Estimated by a model fitted to DFT

Task: estimate the estimated r2SCAN+rVV10 result for tetragonal V₃B₂(100) with an orthorhombic Pd₃S(110) overlayer.
Answer: work of separation 4.65 J/m^2

Q: What does estimated r2SCAN+rVV10 give for bcc W(110) with a tetragonal YSi₂(103) overlayer?
A: The work of separation is 3.7 J/m^2.

Q: What does estimated r2SCAN+rVV10 give for trigonal SrMg₂N₂(0001) with a tetragonal CrO₂(110) overlayer (remark: this method failed a lab check: work of separation)?
A: The work of separation is 1.98 J/m^2.

Q: What does estimated r2SCAN+rVV10 give for cubic Rb₂PtCl₆(111) with a fcc Cu(100) overlayer (remark: this method failed a lab check: work of separation)?
A: The work of separation is 0.79 J/m^2.

Task: estimate the estimated r2SCAN+rVV10 result for F-43m InAs(110) on Fm-3m CsH(110).
Answer: work of separation 1.05 J/m^2

Q: What does estimated r2SCAN+rVV10 give for α-MoGe₂(001) with a fcc Ni(100) overlayer?
A: The work of separation is 3.85 J/m^2.

Q: What does estimated r2SCAN+rVV10 give for hexagonal ZnS(101̄0) with a tetragonal TiAl(001) overlayer (remark: this method failed a lab check: work of separation)?
A: The work of separation is 2.8 J/m^2.

Task: estimate the estimated r2SCAN+rVV10 result for the MoO₃(100) (molybdite structure)/Cr(110) interface (remark: this method failed a lab check: a work of adhesion's change between two substrates).
Answer: work of separation 2.35 J/m^2

Task: estimate the estimated r2SCAN+rVV10 result for Cc Cu2GeS3(010) on Pm-3m CsAu(110).
Answer: work of separation 0.94 J/m^2

Task: estimate the estimated r2SCAN+rVV10 result for orthorhombic Te₂SO₇(010) with a trigonal Ti₂O(101̄0) overlayer (remark: this method failed a lab check: work of separation).
Answer: work of separation 1.4 J/m^2

Q: What does estimated r2SCAN+rVV10 give for TaN(101̄0) [P6̄m2] with a cubic ScAl₃(110) overlayer?
A: The work of separation is 2.57 J/m^2.

Q: What does estimated r2SCAN+rVV10 give for Cmcm Zr3AlN(001) on Fm-3m ScSb(100)?
A: The work of separation is 2.06 J/m^2.

Q: What does estimated r2SCAN+rVV10 give for tetragonal AlInP₂(100) [zincblende (110)] with a perovskite KMgH₃(100) overlayer?
A: The work of separation is 0.58 J/m^2.

Task: estimate the estimated r2SCAN+rVV10 result for Im-3m Ta(100) on I41/amd Mo2N(001).
Answer: work of separation 4.12 J/m^2

Task: estimate the estimated r2SCAN+rVV10 result for tetragonal AlGaAs₂(100) [zincblende (110)] with a fcc Ac(110) overlayer (remark: this method failed a lab check: work of separation).
Answer: work of separation 1.95 J/m^2

Task: estimate the estimated r2SCAN+rVV10 result for rhombohedral BiAlO₃(112̄0) with a pyrite-type PdSb₂(110) overlayer (remark: this method failed a lab check: work of separation).
Answer: work of separation 1.05 J/m^2

Q: What does estimated r2SCAN+rVV10 give for cubic Si(100) with an orthorhombic GeSe(100) overlayer?
A: The work of separation is 1.02 J/m^2.

Q: What does estimated r2SCAN+rVV10 give for cubic TmAu(110) with an AlB2-type YSi₂(112̄0) overlayer?
A: The work of separation is 1.99 J/m^2.

Task: estimate the estimated r2SCAN+rVV10 result for hexagonal GaN(101̄0) with a WC-type MoP(101̄0) overlayer (remark: this method failed a lab check: work of separation).
Answer: work of separation 1.85 J/m^2

Q: What does estimated r2SCAN+rVV10 give for CrB-type TaB(001) with a cubic TiN(100) overlayer?
A: The work of separation is 3.22 J/m^2.

Q: What does estimated r2SCAN+rVV10 give for cubic GaN(111)A with a hexagonal InN(0001)A overlayer?
A: The work of separation is 2.4 J/m^2.

Task: estimate the estimated r2SCAN+rVV10 result for Fd-3m ZrMo2(100) on P42/mnm RuO2(101).
Answer: work of separation 5.19 J/m^2

Task: estimate the estimated r2SCAN+rVV10 result for the B-terminated TiB₂(0001) (aluminium diboride structure)/Ta(110) interface (remark: this method has passed no lab check, and failed one on pairs that react).
Answer: work of separation 7.42 J/m^2

Task: estimate the estimated r2SCAN+rVV10 result for Im-3m Ta(110) on Pm-3m HoRh(111).
Answer: work of separation 4.02 J/m^2